Machine-learning estimates, not calculations

IrO₂(100) with a Pb(001) overlayer by estimated r2SCAN+rVV10 (remark: this method has passed no lab check, and failed one on pairs that react) -> work of separation (WoS) 1.73 J m-2
Mo₂N(101) with a Pd(111) overlayer by estimated r2SCAN+rVV10 (remark: this method has passed no lab check, and failed one on pairs that react) -> work of separation (WoS) 3.69 J m-2
Mo₂N(001) on an ErSb(100) substrate by estimated r2SCAN+rVV10 -> work of interfacial separation 2.76 J m-2
Ni₃Se₂(011̄2) on an Y₂C₃(110) substrate by estimated r2SCAN+rVV10 -> work of interfacial separation 2.11 J m-2
InTe(111) on a K₂PdCl₆(111) substrate by estimated r2SCAN+rVV10 (remark: this method failed a lab check: work of separation) -> work of interfacial separation 0.69 J m-2
Cu(100) on an YCu₅(101̄0) substrate by estimated r2SCAN+rVV10 -> work of interfacial separation 2.88 J m-2
Pb(100) on a Ta₃B₂(111) substrate by estimated r2SCAN+rVV10 -> work of interfacial separation 2.27 J m-2
Nb₃Se₄(112̄0) on a LaSn₃(111) substrate by estimated r2SCAN+rVV10 -> work of interfacial separation 0.91 J m-2
Ar(100) on a hexagonal MoTe₂(0001) substrate by estimated r2SCAN+rVV10 -> work of interfacial separation 0.15 J m-2
BaZnO₂(011̄2) on a LiZnP(110) substrate by estimated r2SCAN+rVV10 -> work of interfacial separation 1.19 J m-2
Pna21 BiInO3(100) on P-4m2 AlInAs2(112) [zincblende (110)] by estimated r2SCAN+rVV10 -> work of interfacial separation 1.59 J m-2
LiCl(110) with a Mo(110) overlayer by estimated r2SCAN+rVV10 (remark: this method failed a lab check: a work of adhesion's change between two substrates) -> work of separation (WoS) 0.78 J m-2
Mg(101̄0) on an Ir₂P(111) substrate by estimated r2SCAN+rVV10 -> work of interfacial separation 2.92 J m-2
HfMo₂(100) on a perovskite CaSnO₃(100) substrate by estimated r2SCAN+rVV10 (remark: this method failed a lab check: work of separation) -> work of interfacial separation 3.46 J m-2
Nb₄O₅(201) on a NiSb(0001) substrate by estimated r2SCAN+rVV10 -> work of interfacial separation 2.35 J m-2
C2/m NbTe2(20-1) on Fd-3m LaMg2(111) by estimated r2SCAN+rVV10 -> work of interfacial separation 1.65 J m-2
YAlO₃(001) with an Ir(001) overlayer by estimated r2SCAN+rVV10 (remark: this method failed a lab check: a work of adhesion's change between two substrates) -> work of separation (WoS) 1.91 J m-2
Mo-ended Mo₃Si(110) with a Cu(001) overlayer by estimated r2SCAN+rVV10 (remark: this method has passed no lab check, and failed one on pairs that react) -> work of separation (WoS) 3.93 J m-2
SrNbO₃(100) on a CdTe(110) substrate by estimated r2SCAN+rVV10 (remark: this method failed a lab check: work of separation) -> work of interfacial separation 1.07 J m-2
TiB(001) on a V(100) substrate by estimated r2SCAN+rVV10 -> work of interfacial separation 7.09 J m-2
PbS(100) on a BaO₂(001) substrate by estimated r2SCAN+rVV10 -> work of interfacial separation 0.41 J m-2
P6/mmm SrPd5(10-10) on Fm-3m CaF2(111) by estimated r2SCAN+rVV10 (remark: this method failed a lab check: work of separation) -> work of interfacial separation 0.61 J m-2
LaNbO₄(221̄) on a CdCl₂(0001) substrate by estimated r2SCAN+rVV10 -> work of interfacial separation 0.52 J m-2
CuAu(110) on an Yb(100) substrate by estimated r2SCAN+rVV10 -> work of interfacial separation 2.67 J m-2